Machine-learning estimates for known or invented materials:

Task: estimate the ML-r²SCAN result for AuCu$_{3}$P$_{2}$ (#12).
Answer: interband ε2 (1 eV) 25